Compound, Functional, Interface energy per unit area [J/m^2]
Pd2Ge/ZnS (001) Schottky junction, ML-r2SCAN meta-GGA, 1.34
PdCu/c-BN (001) Schottky junction, ML-r2SCAN meta-GGA, 4.52
RhGe/AlN (0001) Schottky junction, ML-r2SCAN meta-GGA, 2.20
Ti3Ga on β-Ga2O3(-201), ML-r2SCAN meta-GGA, -2.96
Cu2As/SiGe (110) Schottky junction, ML-r2SCAN meta-GGA, 0.48
FeB4/6H-SiC (000-1) Schottky junction, ML-r2SCAN meta-GGA, 1.92
NiGe/AlP (001) Schottky junction, ML-r2SCAN meta-GGA, 1.23
NiB/GaP (001) Schottky junction, ML-r2SCAN meta-GGA, 0.99
TiCr2/Ge (001) Schottky junction, ML-r2SCAN meta-GGA, 0.39
MoIr3/GaSb (110) Schottky junction, ML-r2SCAN meta-GGA, 1.04
PtZn/Si (001) Schottky junction, ML-r2SCAN meta-GGA, 0.18
Rh2P/InAlP2 (110) Schottky junction, ML-r2SCAN meta-GGA, 0.79
HfC/Si (110) Schottky junction, ML-r2SCAN meta-GGA, 1.10
LaGa2/InAlP2 (001) Schottky junction, ML-r2SCAN meta-GGA, -0.32
CoSn2/Cd2SeTe (001) Schottky junction, ML-r2SCAN meta-GGA, 0.47
TaGe2/AlN (000-1) Schottky junction, ML-r2SCAN meta-GGA, 2.50